Approximate values from a learned model for known or invented materials (not calculations).

Task: estimate the ML-r2SCAN result for Y$_{3}$ScO$_{6}$ (R-3).
Answer: effective mass of electrons 0.69 m_e

Task: estimate the ML-r2SCAN result for Ta$_{2}$N$_{3}$F (P-1).
Answer: effective mass of electrons 0.90 m_e

Task: estimate the ML-r²SCAN+rVV10 result for Tl$_{2}$MnSnCl$_{6}$ (R-3).
Answer: effective mass of electrons 0.66 m_e

Task: estimate the ML-r2SCAN result for SrH(OH) (P4/nmm).
Answer: effective mass of electrons 0.68 m_e